Formula, Symmetry, Functional, Remark, Highest zone-center phonon frequency [cm⁻¹]
CrCl3, C2/m, ML-r2SCAN+U+rVV10, without LO-TO splitting, 368
Ba4Sr11Fe8O27, Fm-3m, ML-r2SCAN meta-GGA, without LO-TO splitting, 718
monoclinic Au2AsF8, C2/m, ML-r2SCAN+rVV10, without LO-TO splitting, 714
monoclinic ordered LiInS1.5Se0.5, C2, ML-r2SCAN+rVV10, without LO-TO splitting, 385
triclinic GdBe2ZnCdCuO7, P-1, ML-r2SCAN meta-GGA, without LO-TO splitting, 828
cubic Dy3Sb2PPt3, F-43m, ML-r2SCAN meta-GGA, without LO-TO splitting, 241
monoclinic SrLaMoTcO6, P2_1, ML-r2SCAN+U, without LO-TO splitting, 726
orthorhombic Gd2Y3Bi3Cl8O8, Pmm2, ML-r2SCAN+rVV10, without LO-TO splitting, 597
tetragonal Mn5P2C, I4/mmm, ML-r2SCAN+rVV10, without LO-TO splitting, 643
trigonal ordered Ba0.5Sr1.5LaF7, P3m1, ML-r2SCAN meta-GGA, without LO-TO splitting, 417
Al6Sn6O17, Cm, ML-r2SCAN0, without LO-TO splitting, 901
rhombohedral Rb2BiSbTe4, R-3m, ML-r2SCAN+rVV10, without LO-TO splitting, 145
Er2SeTe2, Immm, ML-r2SCAN meta-GGA, without LO-TO splitting, 174
tetragonal ZrGe3, I4/mmm, ML-r2SCAN meta-GGA, without LO-TO splitting, 227
tetragonal SrAgInF6, P4_2nm, ML-r2SCAN meta-GGA, without LO-TO splitting, 496
monoclinic Na2Ca2NbGe2O7, P2_1, ML-r2SCAN meta-GGA, without LO-TO splitting, 779
monoclinic C2H10O3S, P2_1/c, ML-r2SCAN meta-GGA, without LO-TO splitting, 3456
cubic MgCa3S4, P-43m, ML-r2SCAN+rVV10, without LO-TO splitting, 329
monoclinic KGd(TeO3)2, C2/c, ML-r2SCAN meta-GGA, without LO-TO splitting, 814
double perovskite Sr2YSbO6, -, ML-HSE06 hybrid DFT, without LO-TO splitting, 754
SrMgSbAsO8, I41/amd, ML-r2SCAN+rVV10, without LO-TO splitting, 871
monoclinic Al12MnO20, C2, ML-r2SCAN+U, without LO-TO splitting, 868
rhombohedral La2InGa4Ni2Pt3, R3, ML-r2SCAN meta-GGA, without LO-TO splitting, 233
monoclinic Ba2MgI6, P2_1/c, ML-r2SCAN+rVV10, without LO-TO splitting, 205
cubic Na2Sr6Sc2Ge2Se9, I-43m, ML-r2SCAN meta-GGA, without LO-TO splitting, 252
orthorhombic SrSnSeS2, Pnma, ML-r2SCANh, without LO-TO splitting, 321
orthorhombic LiScSiO4, Pna2_1, ML-r2SCAN meta-GGA, without LO-TO splitting, 1015
hexagonal Ca3V2O3Cr4, P6_3, ML-r2SCAN meta-GGA, without LO-TO splitting, 559
tetragonal ThMnO4, I4_1/a, ML-r2SCAN meta-GGA, without LO-TO splitting, 723
monoclinic Zn4In3Ag8Ge, C2, ML-r2SCAN meta-GGA, without LO-TO splitting, 189
tetragonal MgPt(CN)4, P4_2/mcm, ML-r2SCAN meta-GGA, without LO-TO splitting, 2402
tetragonal AuCu2AsTe4, I-42m, ML-r2SCAN+rVV10, without LO-TO splitting, 192